Estimates, from a fitted model

Columns: ML-estimated specific resistance [μΩ-cm]; ML-estimated melting point [K]
Ge₇Ni₃: 22.9, 960
K₃B₂₀ (No. 65): 37.1, 2000
Co₂AlB₂: 59, 1600
HgNb₃O₆: 134, 1700
Ru₃Hf (No. 221): 23.3, 2400
BaRu₂As₁.₇Sr₀.₃ (No. 139): 81, 1600
Nb₃CoSe₆: 308, 1500
La₀.₅₁Er₀.₄₉P: 115, 2400
V₂Sn₄O: 214, 1100
Si₃V₂: 99, 1900
GaZrCe: 147, 1600
CoAl₅Ti: 21.7, 1500
VCeB₄: 69, 2400
Mg₂Si₃Rh: 73, 1400
Cu₁₂Sb₄Te₁₃: 361, 850
SrFe₂As₀.₄₅P₁.₅₅: 121, 1600
La₁₁Te₄In₉: 133, 1700
Cr₄LuSb₈: 141, 1300
PbCo: 81, 1100
Al₀.₉₄Si₀.₀₆: 8.4, 900
Co0.92Ni0.08: 9.2, 1600
FeSi₂Ag₂: 67, 1200
Cu₂RuLaB₂: 64, 1500
LiPbCa₃ (No. 221): 67, 1100
EuNiTe2: 270, 1300
PtBiErLi₃: 62, 1300
Ni₂RbS₂: 176, 1200
Rh₅B₂: 55, 1600
CrHoAs₃ (No. 57): 152, 1400
AgCd₃N: 76, 890
Mg₀.₆Cd₀.₄: 12.2, 760
SiAu2: 29.3, 990